Rough figures, taken from calculations and perturbed at random

approximate HSE06 run on α-quartz SiO2, S_O-Sn_Si pair finished: ε(+1/0) above the valence band maximum = 1.65 eV
approximate HSE06 run on 4H-SiC (P63mc), B substituting for C finished: (0/-1) level measured from the valence band maximum = 0.5 eV
approximate HSE06 run on α-Al2O3, Zn on Al's site next to Zr on Al's site finished: (+2/+1) level measured from the valence band maximum = 0.03 eV
approximate HSE06 run on HfZrO4 (Pc), nearest-neighbor pair of W at a Hf site and substitutional Al on the Hf sublattice, an ordered alloy finished: ε(-1/-2) above the valence band maximum = 4.9 eV
approximate HSE06 run on monoclinic HfO2 (P21/c), N on O's site next to Nb on Hf's site finished: ε(+3/0) referenced to the valence band edge = 1.32 eV